Properties predicted by machine learning for possibly hypothetical materials (not calculations):

1. SbON (P2<sub>1</sub>/c), O vacancy migration, ion charge: -2, path: the easiest: ML-HSE06 on a learned potential's paths migration barrier 0.76 eV
2. Y5ScGe2 (P-62m), Y migration by the vacancy mechanism, path: the easiest: ML-r²SCAN on a learned potential's paths migration barrier 0.78 eV
3. In<sub>3</sub>S<sub>3</sub>C (Fd-3m), S vacancy migration, path: the easiest: ML-r²SCAN on a learned potential's paths migration barrier 1.20 eV
4. Ca4Hf6WO9 (Immm), O migration by the vacancy mechanism, path: the easiest: ML-r²SCAN on a learned potential's paths migration barrier 2.41 eV
5. Bi3SnO7 (C2221), Sn migration by the vacancy mechanism, charge: 3, path: the easiest: ML-r²SCAN on a learned potential's paths migration barrier 2.08 eV
6. Sr3Ca3Tl4O12 (C2/m), O migration by the interstitial mechanism, charge: -2, path: the easiest: ML-r²SCAN on a learned potential's paths migration barrier 1.01 eV
7. CaP2O4 (C2), Ca migration by the vacancy mechanism, charge: 2, path: the easiest: ML-r²SCAN+U on a learned potential's paths migration barrier 1.22 eV
8. Co<sub>4</sub>HfGe<sub>2</sub> (P4<sub>2</sub>/mnm), Hf vacancy migration, path: the easiest: ML-r²SCAN on a learned potential's paths migration barrier 2.26 eV
9. Eu<sub>2</sub>CaTeO<sub>6</sub> (R-3), Te vacancy migration, ion charge: 2, path: the easiest: ML-HSE06 on a learned potential's paths migration barrier 2.65 eV
10. Al<sub>6</sub>ZnGeP<sub>8</sub> (Pmn2<sub>1</sub>), Ge hopping between interstitial positions, ion charge: 3, path: the easiest: ML-HSE06 on a learned potential's paths migration barrier 0.95 eV
11. KTlSe3 (Cmc21), Tl migration by the vacancy mechanism, charge: 2, path: the easiest: ML-r²SCAN+rVV10 on a learned potential's paths migration barrier 0.61 eV
12. Sc2Te3 (R-3c), Te migration by the vacancy mechanism, charge: 1, path: the easiest: ML-HSE06 on a learned potential's paths migration barrier 1.37 eV